About these data: all values are estimated by a machine-learned model of the named method and are neither calculated nor measured. Some random noise has been added.

With exchange and correlation described by ML-HSE06, the neutral-pair binding energy (positive when the pair is more stable than its separate neutral parts) for a complex of an extra Cl atom between lattice sites and substitutional O on the Ge site at nearest-neighbour separation in Ge (Fd-3m) is 2.40 eV.
ML-HSE06 | Hf at an interstitial site adjacent to the F interstitial in SiGe | pair binding energy (neutral charge states, negative if unbound) | about 1.6 eV
The total binding energy (neutral cluster relative to all its separate neutral parts, positive if bound) for the Be2As2V complex in Si (Fd-3m), according to ML-HSE06, is 6.6 eV.
The binding energy (energy released when two neutral defects form a neutral pair) that ML-HSE06 assigns to the Ru-on-Ge substitution with Sr at a site normally held by Ge as its nearest neighbour in SiGe (F-43m) is 1.0 eV.
The table lists the ML-HSE06 full dissociation energy (cost of separating the cluster into a vacancy and individual dopants, all neutral) for a monovacancy with two Sn and one Be substituted in its first shell in silicon as 3.7 eV.
Entry for Ge (Fd-3m) containing an extra Mn atom between lattice sites and substitutional Te on the Ge site as nearest neighbours (remark: all defects neutral): ML-HSE06 defect-pair binding energy = about 0.8 eV.
Applied to the In2BV complex in Si, ML-HSE06 gives the total binding energy (energy released on assembling the neutral cluster from isolated neutral defects) as about 4.1 eV.
Method: ML-HSE06; property: defect binding energy (pair and separate parts all uncharged, positive means bound); structure: Nb on the Si sublattice immediately neighbouring one Hf atom in place of a host Ge atom in SiGe; value: about 2.59 eV.
Applied to Zr at an interstitial site trapped by a single ZnV defect in silicon (remark: all defects neutral), ML-HSE06 gives the incremental interstitial binding energy as 3.1 eV.
Property: total binding energy (fully separated minus clustered, neutral charge states throughout); system: a single BiMg2V defect in Si (Fd-3m); ML-HSE06 value: about 5.5 eV.
Checked the ML-HSE06 neutral complex binding energy for interstitial Al next to the Pd-on-Si substitution in SiGe, ordered as zinc blende (the real alloy is random) and got 2.6 eV.
With the ML-HSE06 functional, the interstitial trapping energy for a single MgV defect in silicon after capturing an interstitial Co atom (remark: all defects neutral) works out to 2.6 eV.
Within ML-HSE06, the pair dissociation energy (energy needed to split the neutral pair into isolated neutral defects) for Y occupying one Si site as a nearest neighbour of an extra Au atom between lattice sites in Si (Fd-3m) comes to 2.5 eV.
The ML-HSE06 prediction for the neutral-state binding energy of substitutional Re on the Si site and Bi on a host lattice site on neighbouring sites in Si (Fd-3m) is 0.9 eV.
